crystal, space group, case, theory, result
ZrSnSeS2, C2/m, at 300 K, ML-r2SCAN+rVV10, c-axis lattice thermal conductivity 0.80 W/(m·K)
MgIn2SnO6, R3, -, ML-r²SCAN, minimum lattice contribution to the thermal conductivity 1.41 W/(m·K)
SrHfTiO5, C2/c, -, ML-r²SCAN, estimated slope of the minimum direct gap vs. ln(V/V_0) -1.57 eV
Mg6ZnGaAu6, R3m, -, ML-r²SCAN, Re ε_r at 633 nm wavelength -21.8
Sr3Nb4O12, Im-3, -, ML-r²SCAN, λ at the reflectance dip 634 nm
Cu2GeTe3, Imm2, -, ML-r2SCAN+rVV10, second-order elastic constant C66 16.8 GPa
Ga2(SeO4)3, R-3, -, ML-r²SCAN, rate of change of the band gap with pressure 79 meV/GPa
C9H14N4O, P-1, -, ML-HSE, electronic polarisability 20.9 Å³ per formula unit
Cs10Sr2Ti2MnGe3, R3m, -, ML-r²SCAN, reflectance at the local minimum of the reflection spectrum 30.8 %
BaLaMnFeO6, R3, -, ML-r2SCAN+U, speed of longitudinal sound waves 6.54 km s⁻¹
LaZn2Al, Pma2, -, ML-r²SCAN, lowest plasmon energy 12.9 eV
BaLiCdInMoSe6, I-4, -, ML-r²SCAN, double refraction 0.221
CsCuInP6O18, P-1, -, ML-r2SCAN+U, paramagnetic Curie–Weiss temperature -2 K
Li2MgSnSe4, Pc, -, ML-r2SCAN shifted to the HSE06 gap, static refractive index n(0) 2.24
Ag2InO2, R-3m, -, ML-r²SCAN, "v_F,rms 6.07 ×10⁵ m/s"
Sr4Ir4O11, P1, -, ML-r²SCAN, spin polarization at the Fermi level -66 %